Estimates for ideal, clean interfaces

Within ML-estimated r²SCAN+rVV10, Fm-3m RbCl(110) on Fd-3m Si(110) is found to have an interfacial work of separation of 0.34 J/m². Mg(0001) [P6_3/mmc] on PtSn2(111) [Fm-3m] was studied in ML-estimated r²SCAN+rVV10, where its interfacial work of separation equals 1.26 J/m². Ni3P(100) [I-4] on TiRu(110) [Pm-3m] was studied in ML-estimated r²SCAN+rVV10, where its interfacial work of separation equals 4.53 J/m². Nb(110) [Im-3m] on CaCl2(110) [Pnnm] was studied in ML-estimated r²SCAN+rVV10 (remark: this method failed a lab check: work of separation), where its interfacial work of separation equals 0.68 J/m². Within ML-estimated r²SCAN+rVV10, TaSi2(0001) [P6_422] on ScF3(100) [Pm-3m] (remark: this method failed a lab check: work of separation) is found to have an interfacial work of separation of 0.78 J/m². Within ML-estimated r²SCAN+rVV10, Fd-3m NdMg2(111) on Pmn21 WTe2(001) is found to have an interfacial work of separation of 1.34 J/m². Within ML-estimated r²SCAN+rVV10, Ru(10-10) [P6_3/mmc] on K2PdCl4(201) [P4/mmm] (remark: this method failed a lab check: work of separation) is found to have an interfacial work of separation of 0.78 J/m². Within ML-estimated r²SCAN+rVV10, YCo5(11-21) [P6/mmm] on SrSe(100) [Fm-3m] (remark: this method failed a lab check: work of separation) is found to have an interfacial work of separation of 1.37 J/m². NiSb2(010) [Pnnm] on NbC(100) [Fm-3m] was studied in ML-estimated r²SCAN+rVV10, where its interfacial work of separation equals 1.01 J/m². Within ML-estimated r²SCAN+rVV10, AuSn4(010) [Ccce] on V8N(100) [P4_2/mnm] is found to have an interfacial work of separation of 3.16 J/m². Pnma NiGe(101) on Pm-3m BaMoO3(110) was studied in ML-estimated r²SCAN+rVV10, where its interfacial work of separation equals 1.33 J/m². Within ML-estimated r²SCAN+rVV10, YSF(10-10) [P6_3/mmc] on ThOTe(001) [P4/nmm] is found to have an interfacial work of separation of 0.31 J/m². Pm-3n Nb3Pt(110) on P42/mnm MgF2(100) was studied in ML-estimated r²SCAN+rVV10 (remark: this method failed a lab check: work of separation), where its interfacial work of separation equals 0.73 J/m². YSi2(101) [I4_1/amd] on TaP(101) [I4_1md] was studied in ML-estimated r²SCAN+rVV10, where its interfacial work of separation equals 2.72 J/m². I4/mcm Ni2B(110) on C2/m Ni3Sn4(001) was studied in ML-estimated r²SCAN+rVV10, where its interfacial work of separation equals 3.16 J/m². Within ML-estimated r²SCAN+rVV10, Bi(01-12) [R-3m] on Ir(110) [Fm-3m] is found to have an interfacial work of separation of 2.89 J/m². NbN(100) [Fm-3m] on Mg(10-11) [P6_3/mmc] was studied in ML-estimated r²SCAN+rVV10, where its interfacial work of separation equals 1.71 J/m². Within ML-estimated r²SCAN+rVV10, Al2O3(01-12) [R-3c] on BaAgSb(10-10) [P6_3/mmc] is found to have an interfacial work of separation of 0.54 J/m². FeSe2(101) [Pnnm] on InGaAs2(001) [P-4m2] [zincblende (100)] was studied in ML-estimated r²SCAN+rVV10, where its interfacial work of separation equals 0.96 J/m². ZrW2(110) [Fd-3m] on SiO2(10-10) [P3_221] was studied in ML-estimated r²SCAN+rVV10 (remark: this method failed a lab check: work of separation), where its interfacial work of separation equals 3.25 J/m². Within ML-estimated r²SCAN+rVV10, BaF2(110) [Fm-3m] on PbTi3O7(100) [P2_1/m] is found to have an interfacial work of separation of 0.45 J/m². PrMg2(110) [Fd-3m] on FeRh(100) [Pm-3m] was studied in ML-estimated r²SCAN+rVV10, where its interfacial work of separation equals 3.09 J/m². Within ML-estimated r²SCAN+rVV10, Mg(0001) on HfSi2(101) (C49 structure) (remark: this method has passed no lab check, and failed one on pairs that react) is found to have an interfacial work of separation of 1.79 J/m². Within ML-estimated r²SCAN+rVV10, Cu(111) [Fm-3m] on ZnV2O6(10-1) [C2/m] (remark: this method failed a lab check: work of separation) is found to have an interfacial work of separation of 1.14 J/m². Within ML-estimated r²SCAN+rVV10, ScSe(100) [Fm-3m] on La4Ti3O12(10-14) [R-3] (remark: this method failed a lab check: work of separation) is found to have an interfacial work of separation of 1.21 J/m². I4/mmm HfH2(112) on P213 PdGa(100) was studied in ML-estimated r²SCAN+rVV10, where its interfacial work of separation equals 2.69 J/m². Within ML-estimated r²SCAN+rVV10, TaN(10-11) [P-6m2] on CdSe(0001)A [P6_3mc] (remark: this method failed a lab check: work of separation) is found to have an interfacial work of separation of 2.7 J/m². Within ML-estimated r²SCAN+rVV10, I4/mmm Y2BiO2(101) on C2/m Nb6C5(11-1) is found to have an interfacial work of separation of 1.95 J/m². Within ML-estimated r²SCAN+rVV10, Co2Al9(101) [P2_1/c] on KN3(100) [I4/mcm] (remark: this method failed a lab check: work of separation) is found to have an interfacial work of separation of 0.73 J/m². La(100) [Fm-3m] on Ir(111) [Fm-3m] was studied in ML-estimated r²SCAN+rVV10, where its interfacial work of separation equals 4.32 J/m². Pm-3m Pd3Sn(110) on P4/nmm LaOF(001) was studied in ML-estimated r²SCAN+rVV10 (remark: this method failed a lab check: work of separation), where its interfacial work of separation equals 0.76 J/m². Cu(100) [Fm-3m] on Pd16S7(110) [I-43m] was studied in ML-estimated r²SCAN+rVV10, where its interfacial work of separation equals 2.98 J/m².